Estimates, from a fitted model

# ML-estimated band gap energy [eV]; ML-estimated bulk modulus [GPa]
SrSi0.4Sn0.6N2 | 2.5, 113
BaLu2S3.84Te0.16 | 2.6, 66
Sr2In3GaSe8 | 2.4, 34.0
EuMg2Te2 | 1.3, 35.5
Tl2Se0.6Te0.4 | 0.27, 22.0
Yb0.1Gd0.9N (space group Fm-3m) | 1.3, 165
ErV3S4 | 0.37, 98
Sn3CoSe4Br | 1.1, 32.0